Estimates, from a fitted model

For each compound: ML-estimated Debye temperature [kelvins]; ML-estimated total thermal conductivity [W/(m K)]; ML-estimated highest optical phonon frequency [cm⁻¹]; ML-estimated melting temperature T_m [K]
La7Zr3, 169 7.0 140 1180
Ir0.93Te1.9Se0.1, 218 6.8 207 1490
FePb, 206 7.8 206 1152
CaSi3, 511 18 423 1229
Co3Pd2, 375 90 256 1576
Dy3SbO3, 289 1.8 514 2147
MgNi2P2, 414 35 434 1447
SrY2As2, 271 8 220 2087
Hf3Ir, 182 4.3 198 2140
GeTePbSe, 154 0.62 197 880
MnTaZr, 295 7.7 295 1953
Ca2S, 330 27 238 1772
hexagonal SmAuCo (P-62m, hexagonal), 212 4.8 211 1340
BaSnP, 219 9 294 1369
Ni0.35Mg4As6Pd6.65, 229 12 283 1185
Sr3CoPdO6, 379 1.8 592 1771
tetragonal LaCrPO0.92F0.08 (P4/nmm, tetragonal), 312 3.1 512 1758
Nd2Si5Rh6W, 390 13 441 2046
CrCaSi, 392 6.1 344 1596
MoCr2, 530 64 331 2273
LuSi3B2, 543 26 694 1671
Cs2BaTe2, 112 0.9 105 1177
cubic NaRh2 (Fd-3m, cubic), 308 28 277 1407
O7Hf3 (P63/mmc), 470 7.6 781 2724
KScH2S2O9, 400 2.0 2057 912
cubic Ru0.19Pt0.81 (Fm-3m, cubic), 274 43 189 1775
tetragonal LaPtP (I4_1md, tetragonal), 259 6.4 293 1978
SrCu2As1.79Sb0.21, 237 13 203 1265
Ce2Zn4Fe, 239 3.8 232 1081
Fe3CoC, 406 13 677 1366
orthorhombic ZnNi2Ge (Pmmn, orthorhombic), 309 35 236 1267
tetragonal Li2Ti2Sb2S (I4/mmm, tetragonal), 257 1.8 440 1340